Estimated by a model fitted to DFT

## film of cubic Pd₃Sn(110) on orthorhombic YGe₃(010)
surrogate r²SCAN+rVV10 results
work of separation: 3.78 J/m²

## film of orthorhombic GeSe(100) on B1 NaI(100)
surrogate r²SCAN+rVV10 results
work of separation: 0.28 J/m²

## AgMg(110)/C(001) (diamond structure)
surrogate r²SCAN+rVV10 results
remark: this method failed its lab check
work of separation: 1.96 J/m²

## film of cubic BeS(111)B on hexagonal InGaO₃(0001)
surrogate r²SCAN+rVV10 results
work of separation: 2.04 J/m²

## Y(0001)/LiTaO₃(101̄0) (lithium niobate type)
surrogate r²SCAN+rVV10 results
remark: this method failed a lab check: a work of adhesion's change between two substrates
work of separation: 2.07 J/m²

## film of trigonal Ti₂O(011̄1) on hexagonal NiSb(101̄1)
surrogate r²SCAN+rVV10 results
work of separation: 2.88 J/m²

## film of cubic TmMg(110) on cubic ZrRh₃(111)
surrogate r²SCAN+rVV10 results
work of separation: 3.63 J/m²

## film of monoclinic MgWO₄(010) on trigonal GeO₂(101̄0)
surrogate r²SCAN+rVV10 results
work of separation: 1.49 J/m²